Estimated by a model fitted to DFT

With ML-predicted r2SCAN+rVV10, we obtain for the interface between Au(001) and Ti-terminated Ti₃AlC₂(0001) (remark: this method has passed no lab check, and failed one on pairs that react) a W_sep of 4.34 J m⁻².

With ML-predicted r2SCAN+rVV10, we obtain for a V₃B₄(001)/AlInP₂(100) [zincblende (110)] stack (remark: this method failed a lab check: work of separation) a W_sep of 3.02 J m⁻².

Calculations on a ZrH₂(101)/Zr₃O(101̄1) stack with ML-predicted r2SCAN+rVV10 yield a W_sep of 2.41 J m⁻².

With ML-predicted r2SCAN+rVV10, we obtain for a CaSb₂O₆(101̄2)/BiOF(001) stack a W_sep of 0.77 J m⁻².

Calculations on a c-BN(110)/GdTaO₄(001) stack with ML-predicted r2SCAN+rVV10 yield a W_sep of 1.57 J m⁻².

Calculations on a CaO(100)/CoAsS(010) stack with ML-predicted r2SCAN+rVV10 yield a W_sep of 0.55 J m⁻².

Calculations on the interface between Ir(001) and tungsten carbide-structured TaN(101̄0) with ML-predicted r2SCAN+rVV10 (remark: this method has passed no lab check, and failed one on pairs that react) yield a W_sep of 3.15 J m⁻².

Calculations on Bi(0001) on PdSi(111) (MnP structure) with ML-predicted r2SCAN+rVV10 (remark: this method has passed no lab check, and failed one on pairs that react) yield a W_sep of 1 J m⁻².

With ML-predicted r2SCAN+rVV10, we obtain for a TbZn(100)/TiC(100) stack a W_sep of 2.56 J m⁻².

Calculations on a Ti₈C₅(011̄5)/Li₂PdO₂(011) stack with ML-predicted r2SCAN+rVV10 (remark: this method failed a lab check: work of separation) yield a W_sep of 2.75 J m⁻².

With ML-predicted r2SCAN+rVV10, we obtain for a MoP(101̄0)/Nb₃S₄(112̄0) stack a W_sep of 1.05 J m⁻².

Calculations on a Ca₂ZnN₂(110)/MgCN₂(011̄2) stack with ML-predicted r2SCAN+rVV10 yield a W_sep of 0.66 J m⁻².

With ML-predicted r2SCAN+rVV10, we obtain for an Ag₄SiO₄(110)/MgPdF₆(011̄2) stack a W_sep of 1.02 J m⁻².

With ML-predicted r2SCAN+rVV10, we obtain for P42/mnm TaO2(110) on P212121 BaGeO3(001) (remark: this method failed a lab check: work of separation) a W_sep of 1.03 J m⁻².

Calculations on Pm-3m TiRe(100) on Cmcm CaAg(001) with ML-predicted r2SCAN+rVV10 yield a W_sep of 2.71 J m⁻².

With ML-predicted r2SCAN+rVV10, we obtain for a Tc(0001)/rhombohedral Al₂O₃(0001) stack (remark: this method failed a lab check: work of separation) a W_sep of 2.31 J m⁻².